# Approximate values from a learned model

formula & symmetry & method & Abbe number \\
\hline
Ba$_3$Ca$_2$ZnO$_6$ & #67 & ML-r2SCAN shifted to the HSE06 gap & 31.8 \\
Cu$_2$Mo$_3$O$_9$(SeO$_3$) & #14 & ML-r2SCAN shifted to the HSE06 gap & 8.5 \\